crystal & space group & method & spectral reflectance R(λ) at 650 nm [%] \\
\hline
Mg8Cu2Sn & C2/m & ML-r²SCAN & 79 \\
ScZr2Te & I4/mmm & ML-r²SCAN & 53 \\
Pd₂AlO₆ & P2/m & ML-r²SCAN & 26 \\
CrIr4Ga5 & P4/mmm & ML-r²SCAN & 51 \\
K₂AgCuSe₄ & I4̄ & ML-r2SCAN+rVV10 & 25 \\
Cu₅Zn₄B & I4/mmm & ML-r²SCAN & 73 \\
Au₂VAl & P4/mmm & ML-r²SCAN & 55 \\
V₅Zr & Cmmm & ML-r²SCAN & 53 \\
CoRhTe₄ & P2₁/c & ML-r²SCAN & 50 \\
Mg2ZrRh4Ga & P4/mmm & ML-r²SCAN & 52 \\
Ti₄WCo₃ & P4/mmm & ML-r²SCAN & 52 \\
Hf₄Mn₃Nb₂As₃ & Im3̄ & ML-r²SCAN & 54 \\
TiCuP & P6̄m2 & ML-r²SCAN & 51 \\
Ga3Sn4Pd8 & P63/mmc & ML-r²SCAN & 62 \\
Hf₅Mn₄Co & Immm & ML-r²SCAN & 50 \\
CuAl₅ & Cmmm & ML-r²SCAN & 81 \\
LaHfGe & P4/nmm & ML-r²SCAN & 46 \\
La₂PdIn & Fm3̄m & ML-r²SCAN & 51 \\
YCu₄Al₃ & R3̄m & ML-r²SCAN & 59 \\
Ni₃Cu₇Ge₂ & P3̄m1 & ML-r²SCAN & 62 \\
Sc₂Ni₃In & P3̄m1 & ML-r²SCAN & 48 \\
Y₃MgGa₃ & C2/m & ML-r²SCAN & 51 \\
Co₂GaIr₂ & P3̄m1 & ML-r²SCAN & 62 \\
AlV4Ga & Cmmm & ML-r²SCAN & 54 \\